Estimates for ideal, clean interfaces

{"compound": "cubic Mo3Ga(110) on a cubic BN(110) substrate", "method": "ML-r2SCAN+rVV10", "remark": "this method failed a lab check: work of separation", "work per unit area to separate the interface into two free surfaces [J m-2]": 2.53}
{"compound": "hexagonal PbI2(0001) [4H polytype] on a cubic Ge(110) substrate", "method": "ML-r2SCAN+rVV10", "work per unit area to separate the interface into two free surfaces [J m-2]": 0.27}
{"compound": "Im-3m Cs(110) on Pm-3m CuAu3(100)", "method": "ML-r2SCAN+rVV10", "work per unit area to separate the interface into two free surfaces [J m-2]": 1.14}
{"compound": "tetragonal Hf3Si2(111) on a cubic PtSn2(111) substrate", "method": "ML-r2SCAN+rVV10", "work per unit area to separate the interface into two free surfaces [J m-2]": 2.4}
{"compound": "cubic ThN(110) on an orthorhombic NiSi(111) substrate", "method": "ML-r2SCAN+rVV10", "work per unit area to separate the interface into two free surfaces [J m-2]": 3.16}
{"compound": "tetragonal MnIr(112) on a cubic LiCl(100) substrate", "method": "ML-r2SCAN+rVV10", "remark": "this method failed a lab check: work of separation", "work per unit area to separate the interface into two free surfaces [J m-2]": 0.59}
{"compound": "cubic InAs(110) on a monoclinic ZrSe3(001) substrate", "method": "ML-r2SCAN+rVV10", "work per unit area to separate the interface into two free surfaces [J m-2]": 0.24}
{"compound": "P63/mmc Ti(10-10) on Pnnm CrB4(101)", "method": "ML-r2SCAN+rVV10", "work per unit area to separate the interface into two free surfaces [J m-2]": 4.91}
{"compound": "D03 LaMg3(100) on a monoclinic Ta2Te3(20-1) substrate", "method": "ML-r2SCAN+rVV10", "work per unit area to separate the interface into two free surfaces [J m-2]": 1.28}
{"compound": "cubic TiRu(100) on a hexagonal Sm(0001) substrate", "method": "ML-r2SCAN+rVV10", "work per unit area to separate the interface into two free surfaces [J m-2]": 4.02}
{"compound": "trigonal Te(10-10) on a monoclinic As2Se3(010) substrate", "method": "ML-r2SCAN+rVV10", "work per unit area to separate the interface into two free surfaces [J m-2]": 0.32}
{"compound": "I4/mmm Pt2Si(100) on P63mc AlN(10-10)", "method": "ML-r2SCAN+rVV10", "remark": "this method failed a lab check: work of separation", "work per unit area to separate the interface into two free surfaces [J m-2]": 2}
{"compound": "hexagonal MnSb(10-10) on an α-Al(100) substrate", "method": "ML-r2SCAN+rVV10", "work per unit area to separate the interface into two free surfaces [J m-2]": 1.56}
{"compound": "C2/m TaTe2(20-1) on C2/c Cu6Sn5(100)", "method": "ML-r2SCAN+rVV10", "work per unit area to separate the interface into two free surfaces [J m-2]": 0.71}
{"compound": "Ni(001) on AlN(11−20) (wurtzite structure)", "method": "ML-r2SCAN+rVV10", "remark": "this method failed its lab check", "reversible work per unit area to separate the interface into two free surfaces [J m-2]": 2.48}
{"compound": "cubic PdCu3(110) on a cubic YB12(111) substrate", "method": "ML-r2SCAN+rVV10", "work per unit area to separate the interface into two free surfaces [J m-2]": 3.85}